Provenance: each value below was estimated by a machine-learned model emulating the named method, and none was calculated or measured. Some random noise has been added.

Surrogate HSE06 predicts the pair binding energy (neutral charge states, negative if unbound) for H on the O sublattice paired with one Sb atom in place of a host O atom at nearest-neighbour distance in ZnO to be 0.46 eV.
Our surrogate HSE06 estimate of the binding energy (cost of moving the two defects far apart, all species neutral) for interstitial Zr and the As-on-O substitution side by side in SnO (P4/nmm) is about 0.44 eV.
Next is one P atom in place of a host O atom and the Hf interstitial side by side in bixbyite Y2O3, where surrogate HSE06 puts the pair dissociation energy (energy needed to split the neutral pair into isolated neutral defects) at 4.7 eV.
If you need the pair binding energy (neutral charge states, negative if unbound) for the first-neighbour pair formed by an empty Cu lattice site and one Te atom in place of a host O atom in cuprite Cu2O, surrogate HSE06 gives 1.3 eV.
Checked the surrogate HSE06 pairing energy (isolated neutral defects minus neutral pair, positive if bound) for interstitial W immediately neighbouring substitutional Co on the B site in cubic BN and got 2.6 eV.
Estimated binding energy (separated minus paired, all defects neutral) for a defect pair in InGaAs2 with the Bi-on-In substitution next to the Te-on-As substitution (surrogate HSE06): 0.3 eV.
At the surrogate HSE06 level, the pair binding strength (energy by which the neutral pair lies below its separate neutral constituents) for Si occupying one O site and Fe occupying one Sn site side by side in SnO (P4/nmm) is 0.5 eV.
In the case of substitutional F on the Se site with Te at a site normally held by Se as its nearest neighbour in ZnSe (F-43m) (remark: all defects neutral), the defect-defect binding energy from surrogate HSE06 is 0.73 eV.
The value we adopt for the surrogate HSE06 neutral-state binding energy of the Ru-on-N substitution and a single Al interstitial in adjacent positions in the Si2N2O lattice is 3.8 eV.
Based on surrogate HSE06, the pair stabilization energy (energy saved by combining two neutral defects into a neutral complex) for the nearest-neighbour pair of the C interstitial and interstitial Pd in zinc-blende ZnS is estimated at 3.0 eV.
At the surrogate HSE06 level, the pair binding energy for Ge at a site normally held by Si and P on the C sublattice on neighbouring sites in SiC (F-43m) (remark: all defects neutral) is about 0.9 eV.
For reference, the surrogate HSE06 pair stabilization energy (energy saved by combining two neutral defects into a neutral complex) for a defect pair in ZnSe (F-43m) with a single Ti atom replacing Zn next to the Zn vacancy is 3.0 eV.
We report the surrogate HSE06 pair binding energy for a single Nb interstitial and interstitial Al in adjacent positions in the SrTiO3 (I4/mcm) lattice (remark: all defects neutral) as 0.60 eV.
Turning to H on the S sublattice and Cl substituting for S side by side in MoS2 (P63/mmc), the surrogate HSE06 neutral binding energy (referenced to the two isolated neutral defects, positive if pairing is favoured) amounts to about 1.0 eV.
The surrogate HSE06 functional places the pair binding energy (energy of the isolated neutral defects minus that of the neutral pair) for the 1NN complex of Cl on the O sublattice with one Ag atom in an interstitial position in SnO2 (P42/mnm) at about -0.16 eV.
The short answer is that the surrogate HSE06 pair stabilization energy (energy saved by combining two neutral defects into a neutral complex) for Al2O3 (C2/m) with the Pd_i defect sitting right next to the H_O substitutional defect is 4.5 eV.
Based on surrogate HSE06, the binding energy (energy released when two neutral defects form a neutral pair) for Si on the O sublattice next to Br occupying one O site in α-Al2O3 is estimated at 3.9 eV.
Evaluating the binding energy (neutral pair relative to its separate neutral parts, positive if bound) for Ti on the C sublattice and O on a host lattice site in adjacent positions in the C lattice with surrogate HSE06 gives 4.2 eV.
